Machine-learning estimates, not calculations

ML-HSE06 predicts that the Ti monovacancy in the first coordination shell of substitutional As on the Ti site in anatase (TiO2) has a pair binding energy at total charge +2 of 0.8 eV. ML-estimated HSE06 gives the B_C-Sn_C pair in 4H-SiC (P63mc) a Fermi-level-dependent binding energy at the conduction band's bottom of 0.12 eV. surrogate HSE06 predicts that one Be atom in place of a host Hf atom as a nearest neighbour of an empty Hf lattice site in monoclinic HfO2 (P21/c) has a binding energy evaluated at mid-gap of -0.92 eV. ML-estimated HSE06 predicts that substitutional Fe on the Al sublattice paired with a missing N atom in wurtzite AlN has a fixed-charge binding energy for Fe_Al(0) + v_N(+2) → Fe_Al–v_N(+2) of 0.76 eV. ML-HSE06 gives a single Ni interstitial with the Ga_Si substitutional defect as its nearest neighbour in SiGe, ordered as zinc blende (the real alloy is random) a binding energy (positive if they attract) (Ga_Si(-1) + Ni_i(+1) + h⁺ → Ga_Si–Ni_i(+1)) of 0.52 eV. ML-HSE06 predicts that one Mn atom in an interstitial position adjacent to an interstitial C atom in diamond cubic Si has an energy released by the reaction C_i(-1) + Mn_i(0) → C_i–Mn_i(-1) of 2.23 eV. ML-HSE06 gives substitutional lanthanum on the indium sublattice paired with a tungsten atom occupying a gallium site in InGaZnO4 (P2/m) (an ordered alloy) a binding energy evaluated at mid-gap of 0.12 eV. ML-HSE06 predicts that sulfur in place of one oxygen atom next to silicon at a hafnium site in HfZrO4 (Pc) (an ordered alloy) has an energy released by the reaction S_O(+2) + Si_Hf(0) → S_O–Si_Hf(+2) of 2.07 eV. ML-predicted HSE06 gives Mg on Ga's site next to interstitial Co in wurtzite GaN a pair binding energy for a Fermi level at the valence band's top of 1.53 eV. ML-estimated HSE06 gives an extra Ni atom between lattice sites in the first coordination shell of the Ni_i defect in bulk 2H-WS2 a binding energy (positive if they attract) (between neutral defects) of 0.18 eV. surrogate HSE06 gives one Na atom in an interstitial position in the first coordination shell of a single P atom replacing Ga in beta-Ga2O3 (C2/m) a binding energy for P_Ga(0) + Na_i(+1) → P_Ga–Na_i(+1) of 0.38 eV. ML-estimated HSE06 gives Si on In's site next to Si on O's site in bixbyite In2O3 a fixed-charge binding energy for Si_In(+1) + Si_O(+6) → Si_In–Si_O(+7) of -0.07 eV. ML-estimated HSE06 predicts that La on Zr's site next to Ni on Zr's site in baddeleyite (ZrO2) has a binding energy (positive if they attract) (La_Zr(-1) + Ni_Zr(-3) → La_Zr–Ni_Zr(-4)) of -0.12 eV. surrogate HSE06 gives magnesium at an aluminum site beside substitutional magnesium on the aluminum sublattice in theta-Al2O3 (C2/m) a charge-conserving binding energy for Mg_Al(-1) + Mg_Al(0) → Mg_Al–Mg_Al(-1) of 0.25 eV. ML-predicted HSE06 predicts that the Cl_O-Mo_Sn pair in rutile SnO2 (P42/mnm) has a reaction energy gain for Cl_O(+1) + Mo_Sn(+1) → Cl_O–Mo_Sn(+2) of -0.4 eV. ML-HSE06 gives the first-neighbour pair formed by a single Y atom replacing B and substitutional Mg on the B site in cubic BN a binding energy (positive if they attract) (Mg_B(-1) + Y_B(0) → Mg_B–Y_B(-1)) of 0.04 eV. surrogate HSE06 gives a nearest-neighbor pair of an extra, interstitial F atom and an extra, interstitial Cu atom in diamond-cubic Ge a reaction energy gain for Cu_i(+1) + F_i(-1) → Cu_i–F_i(0) of 0.46 eV. ML-predicted HSE06 gives a nearest-neighbor pair of Zr at a C site and Mg substituting for C in C (Fd-3m) an energy lowering upon pairing, Mg_C(0) + Zr_C(0) → Mg_C–Zr_C(0) of 5.12 eV. ML-predicted HSE06 predicts that N on As's site next to a vacancy of As in zinc-blende AlAs (F-43m) has an energy released by the reaction N_As(0) + v_As(+3) → N_As–v_As(+3) of 0.18 eV. ML-predicted HSE06 gives Se on O's site next to Ti on Mg's site in rock-salt MgO a pair binding energy (Se_O(0) + Ti_Mg(0) → Se_O–Ti_Mg(0)) of 0.51 eV. surrogate HSE06 predicts that the nearest-neighbour pair of a vacancy left by a missing Te atom and Be substituting for Cd in cubic CdTe has a pair binding energy at total charge +2 of 0.04 eV. estimated HSE06 gives Mn substituting for Ca and one H atom in an interstitial position on neighbouring sites in CaF2 (Fm-3m) an association energy for Mn_Ca(0) + H_i(+1) → Mn_Ca–H_i(+1) of 0.46 eV. ML-HSE06 gives interstitial F next to interstitial F in zinc-blende InP a binding energy evaluated at the conduction band's bottom of -0.08 eV.